# Output of a DFT surrogate for possibly hypothetical materials (not simulated directly)

## amorphous Zr0.8Hf0.2O1.22N0.52 on 4H-SiC
ML-r2SCAN with hybrid band edges results
remark: a learned potential made the glass; this method failed a lab check
conduction band offset (Zr0.8Hf0.2O1.22N0.52 relative to 4H-SiC): -0.28 eV

## Ge–Ti0.9Tb0.1O1.95 interface
ML-r2SCAN with hybrid band edges results
remark: a learned potential made the glass; this method failed a lab check; 4f levels left out
conduction band offset (Ti0.9Tb0.1O1.95 relative to Ge): 1.20 eV

## GaN–Ho0.6Sc0.4O1.5 interface
ML-r2SCAN with hybrid band edges results
remark: a learned potential made the glass; this method failed a lab check; 4f levels left out
conduction band offset (Ho0.6Sc0.4O1.5 relative to GaN): 1.49 eV

## GaN–La0.8Zr0.2O1.6 interface
ML-r2SCAN with hybrid band edges results
remark: a learned potential made the glass; this method failed a lab check
conduction band offset (La0.8Zr0.2O1.6 relative to GaN): 1.75 eV

## single-layer MoSe2–SiSnO4 interface
ML-r2SCAN with hybrid band edges results
remark: a learned potential made the glass; this method failed a lab check
conduction band offset (SiSnO4 relative to MoSe2): -0.41 eV

## amorphous Mg0.9Ti0.1O1.1 on 4H-SiC
ML-r2SCAN with hybrid band edges results
remark: a learned potential made the glass; this method failed a lab check
conduction band offset (Mg0.9Ti0.1O1.1 relative to 4H-SiC): 0.14 eV

## Si–Zr0.8Sr0.2O1.8 interface
ML-r2SCAN with hybrid band edges results
remark: a learned potential made the glass; this method failed a lab check
conduction band offset (Zr0.8Sr0.2O1.8 relative to Si): 1.36 eV

## 4H-SiC–Ti0.9Dy0.1O1.95 interface
ML-r2SCAN with hybrid band edges results
remark: a learned potential made the glass; this method failed a lab check; 4f levels left out
conduction band offset (Ti0.9Dy0.1O1.95 relative to 4H-SiC): -0.42 eV

## In2AsP–Dy2O3 interface
ML-r2SCAN with hybrid band edges results
remark: a learned potential made the glass; this method failed a lab check; 4f levels left out
conduction band offset (Dy2O3 relative to In2AsP): 2.56 eV

## 3C-SiC–Si0.6Ge0.4O2 interface
ML-r2SCAN with hybrid band edges results
remark: a learned potential made the glass; this method failed a lab check
conduction band offset (Si0.6Ge0.4O2 relative to 3C-SiC): 2.44 eV

## GaN–Zr0.7Nb0.3O1.31N0.56 interface
ML-r2SCAN with hybrid band edges results
remark: a learned potential made the glass; this method failed a lab check
conduction band offset (Zr0.7Nb0.3O1.31N0.56 relative to GaN): 0.28 eV

## GaN–B2Sn2O7 interface
ML-r2SCAN with hybrid band edges results
remark: a learned potential made the glass; this method failed a lab check
conduction band offset (B2Sn2O7 relative to GaN): 0.20 eV

## amorphous Ti0.8Mg0.2O1.8 on GaN
ML-r2SCAN with hybrid band edges results
remark: a learned potential made the glass; this method failed a lab check
conduction band offset (Ti0.8Mg0.2O1.8 relative to GaN): 0.75 eV

## amorphous Zn0.8Ti0.2O1.2 on GaN
ML-r2SCAN with hybrid band edges results
remark: a learned potential made the glass; this method failed a lab check
conduction band offset (Zn0.8Ti0.2O1.2 relative to GaN): 0.09 eV

## GaSb–Hf0.8Ge0.2O1.2 interface
ML-r2SCAN with hybrid band edges results
remark: a learned potential made the glass; this method failed a lab check
conduction band offset (Hf0.8Ge0.2O1.2 relative to GaSb): 1.98 eV

## InAs–Si0.8Al0.2O1.9 interface
ML-r2SCAN with hybrid band edges results
remark: a learned potential made the glass; this method failed a lab check
conduction band offset (Si0.8Al0.2O1.9 relative to InAs): 5.07 eV

## GaN–Dy0.8Nb0.2O1.7 interface
ML-r2SCAN with hybrid band edges results
remark: a learned potential made the glass; this method failed a lab check; 4f levels left out
conduction band offset (Dy0.8Nb0.2O1.7 relative to GaN): 1.29 eV

## amorphous Hf0.9Nd0.1O1.95 on GaAs
ML-r2SCAN with hybrid band edges results
remark: a learned potential made the glass; this method failed a lab check; 4f levels left out
conduction band offset (Hf0.9Nd0.1O1.95 relative to GaAs): 2.07 eV

## InGaAs2–Si0.5Mg0.5O0.91N0.39 interface
ML-r2SCAN with hybrid band edges results
remark: a learned potential made the glass; this method failed a lab check
conduction band offset (Si0.5Mg0.5O0.91N0.39 relative to InGaAs2): 3.15 eV

## GaN–Sm0.7La0.3O1.5 interface
ML-r2SCAN with hybrid band edges results
remark: a learned potential made the glass; this method failed a lab check; 4f levels left out
conduction band offset (Sm0.7La0.3O1.5 relative to GaN): 1.39 eV

## GaN–Nb0.7Er0.3O2.2 interface
ML-r2SCAN with hybrid band edges results
remark: a learned potential made the glass; this method failed a lab check; 4f levels left out
conduction band offset (Nb0.7Er0.3O2.2 relative to GaN): 0.97 eV

## amorphous Al0.6Si0.4N1.13 on GaN
ML-r2SCAN with hybrid band edges results
remark: a learned potential made the glass; this method failed a lab check
conduction band offset (Al0.6Si0.4N1.13 relative to GaN): 1.50 eV

## amorphous Al0.9Lu0.1O1.5 on Ga2AsSb
ML-r2SCAN with hybrid band edges results
remark: a learned potential made the glass; this method failed a lab check
conduction band offset (Al0.9Lu0.1O1.5 relative to Ga2AsSb): 2.62 eV

## single-layer MoS2–Y0.6Lu0.4O1.5 interface
ML-r2SCAN with hybrid band edges results
remark: a learned potential made the glass; this method failed a lab check
conduction band offset (Y0.6Lu0.4O1.5 relative to MoS2): 3.41 eV

## single-layer MoSe2–Sc0.9P0.1O1.6 interface
ML-r2SCAN with hybrid band edges results
remark: a learned potential made the glass; this method failed a lab check
conduction band offset (Sc0.9P0.1O1.6 relative to MoSe2): 2.39 eV

## 4H-SiC–Ta0.9Al0.1O2.4 interface
ML-r2SCAN with hybrid band edges results
remark: a learned potential made the glass; this method failed a lab check
conduction band offset (Ta0.9Al0.1O2.4 relative to 4H-SiC): 0.33 eV

## 4H-SiC–Ta0.8Si0.2O2.4 interface
ML-r2SCAN with hybrid band edges results
remark: a learned potential made the glass; this method failed a lab check
conduction band offset (Ta0.8Si0.2O2.4 relative to 4H-SiC): 0.51 eV

## Ge–Ti0.7Hf0.3O1.71N0.19 interface
ML-r2SCAN with hybrid band edges results
remark: a learned potential made the glass; this method failed a lab check
conduction band offset (Ti0.7Hf0.3O1.71N0.19 relative to Ge): 1.18 eV

## single-layer WS2–Hf0.9Mg0.1O1.9 interface
ML-r2SCAN with hybrid band edges results
remark: a learned potential made the glass; this method failed a lab check
conduction band offset (Hf0.9Mg0.1O1.9 relative to WS2): 2.07 eV

## GaN–Mg2Y2O5 interface
ML-r2SCAN with hybrid band edges results
remark: a learned potential made the glass; this method failed a lab check
conduction band offset (Mg2Y2O5 relative to GaN): 1.19 eV

## Ga2AsSb–Ta0.6Ga0.4O2.1 interface
ML-r2SCAN with hybrid band edges results
remark: a learned potential made the glass; this method failed a lab check
conduction band offset (Ta0.6Ga0.4O2.1 relative to Ga2AsSb): 1.77 eV

## amorphous Al0.6Si0.4O1.7 on InAlAs2
ML-r2SCAN with hybrid band edges results
remark: a learned potential made the glass; this method failed a lab check
conduction band offset (Al0.6Si0.4O1.7 relative to InAlAs2): 2.59 eV